Estimates for ideal, clean interfaces

* cubic Cr3Si(111)/hexagonal LaSeF(10-12): ML-r2SCAN+rVV10 (remark: this method failed a lab check: work of separation) separation work 1.98 J/m^2